Surrogate-model predictions

formula, space group, system, theory, migration barrier [eV]
In2O3, Ia-3, "Ni migration by the interstitial mechanism, bixbyite, charge +3", surrogate DFT (r2SCAN), 1.12
CdTe, -, "interstitial Sc (Sc_{i}) diffusion, singly positive", estimated DFT (r2SCAN), 0.92